ML estimates for possibly hypothetical materials

| compound | space group | case | method | adsorption energy E_ads of CO calculated using HSE06 with the D4 dispersion correction [eV] |
|---|---|---|---|---|
| Mg2ZnBi | P-6m2 | (11-21) surface | an ML model of the study of adsorption in HSE06+D4 (starting from r2SCAN+rVV10's structures) | -0.5 |